Machine-learning estimates for real and hypothetical materials:

When Dion–Jacobson layered perovskite RbLaNb$_2$O$_7$ (space group P4/mmm) is calculated with ML-r²SCAN, the G-modulus is 42.5 GPa.
When V4Fe16PdRu3 (space group P4332) is calculated with ML-r²SCAN, the G-modulus is 87 GPa.
When triclinic Cd$_4$O$_7$ (space group P-1) is calculated with ML-r2SCAN+U, the G-modulus is 29.6 GPa.
When tetragonal TiCr$_2$PdO$_8$ (space group I4/m) is calculated with ML-r2SCAN+U, the G-modulus is 71 GPa.